Machine-learning estimates, not calculations

formula  space group  system  functional  remark  result
alpha-Al2O3  R-3c  Ni at an interstitial site as a nearest neighbour of the N interstitial  ML-predicted HSE06  shallow levels aren't counted  transition level above valence band (+3/+2) 1.73 eV
m-HfO2  -  nearest-neighbour configuration of a single Ti atom replacing Hf and Fe substituting for Hf  surrogate HSE06  shallow levels aren't counted  +2/+1 level relative to the VBM 0.22 eV